Machine-learning estimates, not calculations

formula; functional; remark; work of separation W_sep [J m-2]
hafnium nitride (100) (Fm-3m) on a barium sulfide (100) (Fm-3m) substrate; surrogate r²SCAN+rVV10; this method failed a lab check: work of separation; 0.9
lutetium niobate (010) (C2/c) on a bismuth vanadate (010) (Pbcn) substrate; surrogate r²SCAN+rVV10; -; 1.6
iron palladium (101) (P4/mmm) on a Nb3B2(111) (P4/mbm) substrate; surrogate r²SCAN+rVV10; -; 4.2
PdCoO2(0001) (R-3m) on a molybdenum mononitride (10-11) (P63mc) substrate; surrogate r²SCAN+rVV10; -; 4.5
manganese arsenide (10-10) (P63/mmc) on an InGa3N4(010) (Cm) [wurtzite (11-20)] substrate; surrogate r²SCAN+rVV10; this method failed a lab check: work of separation; 1.5
Fm-3m Be2C(111) on I-42d ZnSiAs2(110); surrogate r²SCAN+rVV10; -; 0.5
tetrapalladium sulfide (110) (P-421c) on a zirconium triselenide (001) (P21/m) substrate; surrogate r²SCAN+rVV10; this method failed a lab check: work of separation; 1.4
Th2N2Te(101) (I4/mmm) on a V2MoO8(010) (Cmm2) substrate; surrogate r²SCAN+rVV10; -; 1.5
calcium(001)/magnesium tungstate (−111) (wolframite type) interface; surrogate r²SCAN+rVV10; this method failed a lab check: a work of adhesion's change between two substrates; 1.6
V3Sn(100) (Pm-3n) on a V3Ge(100) (Pm-3n) substrate; surrogate r²SCAN+rVV10; -; 4.8
calcium stannate (01-12) (R-3) on an InGaP2(100) (P-4m2) [zincblende (110)] substrate; surrogate r²SCAN+rVV10; -; 1.2
niobium disilicide (0001) (P6222) on a barium orthostannate (001) (I4/mmm) substrate; surrogate r²SCAN+rVV10; this method failed a lab check: work of separation; 1.2